Estimates for ideal, clean interfaces

HoTl(110) (Pm-3m) grown on Ag(111) (Fm-3m); ML-r2SCAN+rVV10; work of separation: 1.96 J/m²
PrCd(111) (Pm-3m) grown on Fe(100) (Im-3m); ML-r2SCAN+rVV10; work of separation: 2.86 J/m²
Fm-3m Au(100) on Pm-3m FeCo(110); ML-r2SCAN+rVV10; work of separation: 3.38 J/m²
Bi$_{2}$S$_{3}$(100) (Pnma) grown on Na$_{3}$OCl(110) (Pm-3m); ML-r2SCAN+rVV10; work of separation: 0.73 J/m²
Ca-terminated CaSnO$_{3}$(010) (orthorhombic perovskite structure)/In(101) interface; ML-r2SCAN+rVV10 (remark: this method failed a lab check: a work of adhesion's change between two substrates); work of separation: 0.75 J/m²
VB(010) (Cmcm) grown on Pm(0001) (P6$_{3}$/mmc); ML-r2SCAN+rVV10; work of separation: 3.47 J/m²
Ccce AuSn4(110) on P-3m1 ZrSe2(0001); ML-r2SCAN+rVV10 (remark: this method failed a lab check: work of separation); work of separation: 0.39 J/m²
Zn(0001) on KMgF3(110) (cubic perovskite structure); ML-r2SCAN+rVV10 (remark: this method failed a lab check: a work of adhesion's change between two substrates); work of separation: 0.36 J/m²
PdCoO$_{2}$(01-15) (R-3m) grown on Ag(100) (Fm-3m); ML-r2SCAN+rVV10; work of separation: 2.05 J/m²
TiC(110) (rock salt structure)/Pt(111) interface; ML-r2SCAN+rVV10 (remark: this method has passed no lab check, and failed one on pairs that react); work of separation: 4.98 J/m²
NbAs(101) (I4$_{1}$md) grown on MgAg(100) (Pm-3m); ML-r2SCAN+rVV10; work of separation: 2.04 J/m²
Rb$_{2}$Se(110) (Fm-3m) grown on CuAlSe$_{2}$(110) (I-42d); ML-r2SCAN+rVV10; work of separation: 0.84 J/m²
Ti$_{9}$Se$_{2}$(010) (Pbam) grown on BaGeF$_{6}$(10-10) (R-3m); ML-r2SCAN+rVV10 (remark: this method failed a lab check: work of separation); work of separation: 0.86 J/m²
Pm-3m Pd3Sn(110) on Pm-3m TbHg(100); ML-r2SCAN+rVV10; work of separation: 3.66 J/m²
VB$_{2}$(10-12) (P6/mmm) grown on PdSb$_{2}$(100) (Pa-3); ML-r2SCAN+rVV10; work of separation: 2.28 J/m²
Tc(10-11) (P6$_{3}$/mmc) grown on SnNb$_{2}$O$_{6}$(100) (C2/c); ML-r2SCAN+rVV10 (remark: this method failed a lab check: work of separation); work of separation: 1.7 J/m²
I4/m Nb4N5(100) on I4/mcm CuAl2(110); ML-r2SCAN+rVV10; work of separation: 1.99 J/m²
Fd-3m LaRh2(110) on Fd-3m LiGa(111); ML-r2SCAN+rVV10; work of separation: 2.27 J/m²
Fd-3m Pd13Te3(111) on Fd-3m TiW(111) [bcc (111)]; ML-r2SCAN+rVV10; work of separation: 5.65 J/m²
TaNi$_{2}$(001) (I4/mmm) grown on Ag$_{2}$SiO$_{3}$(001) (P2$_{1}$2$_{1}$2$_{1}$); ML-r2SCAN+rVV10 (remark: this method failed a lab check: work of separation); work of separation: 2.93 J/m²
HoMg(100) (Pm-3m) grown on LaS(100) (Fm-3m); ML-r2SCAN+rVV10; work of separation: 1.26 J/m²
Si-terminated La$_{2}$SiO$_{5}$(010) (X1 oxyorthosilicate structure)/Ce(001) interface; ML-r2SCAN+rVV10 (remark: this method failed a lab check: a work of adhesion's change between two substrates); work of separation: 1.15 J/m²
Tc(10-11) (P6$_{3}$/mmc) grown on NdRhO$_{3}$(100) (Pnma); ML-r2SCAN+rVV10 (remark: this method failed a lab check: work of separation); work of separation: 3.72 J/m²
FeSe$_{2}$(101) (Pnnm) grown on Ga$_{2}$O$_{3}$(100) (C2/m); ML-r2SCAN+rVV10; work of separation: 0.43 J/m²